Approximate values: calculated results with some random noise added.

The interface segregation energy with respect to a bulk-like site in Al<sub>0.5</sub>Ga<sub>0.5</sub>As for the Zn-for-Al or Zn-for-Ga substitution at the heterointerface of Al<sub>0.5</sub>Ga<sub>0.5</sub>As on (001)-oriented GaAs (at a coverage of 1.56 × 10¹⁴ atoms cm⁻²), according to approximate DFT (r2SCAN), is -0.10 eV.
With the approximate hybrid DFT (HSE06) functional, the interface segregation energy with respect to a bulk-like site in Al<sub>0.25</sub>Ga<sub>0.75</sub>As for the fluorine interstitial at the interface between Al<sub>0.25</sub>Ga<sub>0.75</sub>As and the GaAs(001) substrate (at a coverage of 1.56 × 10¹⁴ atoms cm⁻²) works out to about 0.0 eV.
Q: What is the approximate DFT (r2SCAN) interface segregation energy with respect to a bulk-like site in In<sub>0.25</sub>Ga<sub>0.75</sub>N for the fluorine interstitial at the interface between In<sub>0.25</sub>Ga<sub>0.75</sub>N and the GaN(0001) substrate (at a coverage of 0.95 × 10¹⁴ atoms cm⁻²)? A: about 0.09 eV.
The entry for S substituting for Ge or Si at the Si/Si<sub>0.75</sub>Ge<sub>0.25</sub>(001) interface (at a coverage of 0.83 × 10¹⁴ atoms cm⁻²) (remark: the alloy is an ordered stand-in) records the approximate DFT (r2SCAN) interface segregation energy with respect to a bulk-like site in Si<sub>0.75</sub>Ge<sub>0.25</sub> as 0.03 eV.
This section concerns aluminum substituted for germanium or silicon at the interface of Si<sub>0.75</sub>Ge<sub>0.25</sub> grown on Si(001) (at a coverage of 1.69 × 10¹⁴ atoms cm⁻²) (remark: the alloy is an ordered stand-in), whose E(impurity at interface) − E(impurity in bulk Si) in approximate DFT (r2SCAN) is -0.27 eV.
Approximate hybrid DFT (HSE06) | Te in place of Ge or Si at the interface of Si on Si0.75Ge0.25(001) (1.66×10¹⁴ per cm²) (remark: the alloy is an ordered stand-in) | interface segregation energy with respect to a bulk-like site in Si<sub>0.75</sub>Ge<sub>0.25</sub> | -0.10 eV
The table lists the approximate hybrid DFT (HSE06) interface segregation energy with respect to a bulk-like site in Al<sub>0.25</sub>Ga<sub>0.75</sub>As for the Ge-for-Al or Ge-for-Ga substitution at the heterointerface of Al<sub>0.25</sub>Ga<sub>0.75</sub>As on (001)-oriented GaAs (at a coverage of 1.56 × 10¹⁴ atoms cm⁻²) as about 0.02 eV.
Going by approximate hybrid DFT (HSE06), the E(impurity at interface) − E(impurity in bulk Si) for Cl_i at the Si<sub>0.5</sub>Ge<sub>0.5</sub>/Si(001) heterointerface (at a coverage of 1.69 × 10¹⁴ atoms cm⁻²) (remark: the alloy is an ordered stand-in) should be about -0.1 eV.
What does approximate DFT (r2SCAN) give for the interface segregation energy with respect to a bulk-like site in In<sub>0.5</sub>Ga<sub>0.5</sub>As of the B-for-Ga or B-for-In substitution at the heterointerface of In<sub>0.5</sub>Ga<sub>0.5</sub>As on (001)-oriented InP (at a coverage of 1.43 × 10¹⁴ atoms cm⁻²)? -0.18 eV.
Density functional theory with approximate DFT (r2SCAN) puts the interface segregation energy with respect to a bulk-like site in Al<sub>0.5</sub>Ga<sub>0.5</sub>As for the copper interstitial at the interface between Al<sub>0.5</sub>Ga<sub>0.5</sub>As and the GaAs(001) substrate (at a coverage of 0.78 × 10¹⁴ atoms cm⁻²) at about 0.0 eV.
Approximate hybrid DFT (HSE06) interface segregation energy with respect to a bulk-like site in GaAs for the S-for-As or S-for-P substitution at the heterointerface of In<sub>0.5</sub>Ga<sub>0.5</sub>P on (001)-oriented GaAs (at a coverage of 1.56 × 10¹⁴ atoms cm⁻²): about -0.16 eV.
Here the interface segregation energy with respect to a bulk-like site in Si<sub>0.75</sub>Ge<sub>0.25</sub> for H_i at the Si<sub>0.75</sub>Ge<sub>0.25</sub>/Si(110) heterointerface (at a coverage of 1.19 × 10¹⁴ atoms cm⁻²) (remark: the alloy is an ordered stand-in) is given by approximate DFT (r2SCAN) as about 0.02 eV.
Method: approximate hybrid DFT (HSE06); property: interface segregation energy with respect to a bulk-like site in In<sub>0.5</sub>Al<sub>0.5</sub>As; structure: the Te-for-As or Te-for-P substitution at the heterointerface of In<sub>0.5</sub>Al<sub>0.5</sub>As on (001)-oriented InP (at a coverage of 1.43 × 10¹⁴ atoms cm⁻²); value: about -0.07 eV.
Evaluating the interface segregation energy with respect to a bulk-like site in GaP for Cu_i at the GaP/Si(001) heterointerface (at a coverage of 1.69 × 10¹⁴ atoms cm⁻²) with approximate hybrid DFT (HSE06) gives -0.72 eV.
